{"formula": "BaCu4As3", "sg": "No. 123", "xc": "ML-r²SCAN", "ρ × λ (worst axis) [×10⁻¹⁶ Ω m²]": 33.4}
{"formula": "Cr5Rh6Au", "sg": "Immm", "xc": "ML-r²SCAN", "ρ × λ (worst axis) [×10⁻¹⁶ Ω m²]": 17.5}
{"formula": "VIn18Te9C6S5", "sg": "No. 99", "xc": "ML-r²SCAN", "ρ × λ (worst axis) [×10⁻¹⁶ Ω m²]": 550}
{"formula": "YIr2Si2", "sg": "I4/mmm", "xc": "ML-r²SCAN", "ρ × λ (worst axis) [×10⁻¹⁶ Ω m²]": 20.3}
{"formula": "CaSrSn2Bi", "sg": "No. 44", "xc": "ML-r2SCAN+rVV10", "ρ × λ (worst axis) [×10⁻¹⁶ Ω m²]": 41.7}
{"formula": "Ti3Al4Ga6Co6Si2", "sg": "No. 191", "xc": "ML-r²SCAN", "ρ × λ (worst axis) [×10⁻¹⁶ Ω m²]": 47.2}
{"formula": "BaMnRuO6", "sg": "No. 149", "xc": "ML-r2SCAN+U", "ρ × λ (worst axis) [×10⁻¹⁶ Ω m²]": 309}
{"formula": "CeNi4Si", "sg": "No. 65", "xc": "ML-r²SCAN", "ρ × λ (worst axis) [×10⁻¹⁶ Ω m²]": 16.3}
{"formula": "Nb10Al7Ga2Ge", "sg": "P-31m", "xc": "ML-r²SCAN", "ρ × λ (worst axis) [×10⁻¹⁶ Ω m²]": 29.3}
{"formula": "SrCa6Ru", "sg": "No. 15", "xc": "ML-r²SCAN", "ρ × λ (worst axis) [×10⁻¹⁶ Ω m²]": 37.5}
{"formula": "Ni5SSb", "sg": "No. 123", "xc": "ML-r²SCAN", "ρ × λ (worst axis) [×10⁻¹⁶ Ω m²]": 12.9}
{"formula": "Pb3YbNb2O9", "sg": "No. 164", "xc": "ML-r²SCAN", "ρ × λ (worst axis) [×10⁻¹⁶ Ω m²]": 192}
{"formula": "Sr2Mg4InGa3", "sg": "No. 115", "xc": "ML-r²SCAN", "ρ × λ (worst axis) [×10⁻¹⁶ Ω m²]": 22.0}
{"formula": "SrAg5In7", "sg": "No. 44", "xc": "ML-r²SCAN", "ρ × λ (worst axis) [×10⁻¹⁶ Ω m²]": 20.0}
{"formula": "Co8Ag4PN3", "sg": "No. 62", "xc": "ML-r²SCAN", "ρ × λ (worst axis) [×10⁻¹⁶ Ω m²]": 67}
{"formula": "NiAgSb4", "sg": "No. 14", "xc": "ML-r²SCAN", "ρ × λ (worst axis) [×10⁻¹⁶ Ω m²]": 17.8}
{"formula": "Pd8CuGe2", "sg": "No. 12", "xc": "ML-r²SCAN", "ρ × λ (worst axis) [×10⁻¹⁶ Ω m²]": 16.8}
{"formula": "La5PdSe4", "sg": "No. 87", "xc": "ML-r²SCAN", "ρ × λ (worst axis) [×10⁻¹⁶ Ω m²]": 40.2}
{"formula": "SnBi3", "sg": "No. 25", "xc": "ML-r2SCAN+rVV10", "ρ × λ (worst axis) [×10⁻¹⁶ Ω m²]": 21.0}
{"formula": "Co4Pd5In", "sg": "No. 47", "xc": "ML-r²SCAN", "ρ × λ (worst axis) [×10⁻¹⁶ Ω m²]": 16.7}
{"formula": "Y6AuTe3S2", "sg": "C2/m", "xc": "ML-r2SCAN+rVV10", "ρ × λ (worst axis) [×10⁻¹⁶ Ω m²]": 54}
{"formula": "Sn2Ge2Sb3P", "sg": "No. 3", "xc": "ML-r²SCAN", "ρ × λ (worst axis) [×10⁻¹⁶ Ω m²]": 324}
{"formula": "Ba2O7Zn12", "sg": "P-6", "xc": "ML-r²SCAN", "ρ × λ (worst axis) [×10⁻¹⁶ Ω m²]": 316}
{"formula": "Hf3RhPd2Ga3", "sg": "P-6", "xc": "ML-r²SCAN", "ρ × λ (worst axis) [×10⁻¹⁶ Ω m²]": 175}